Machine-learning estimates, not calculations

P42/mnm RuO2(110) on I4/m Ti5Te4(100) was studied in ML-r2SCAN+rVV10, where its work of separation equals 1.03 J/m².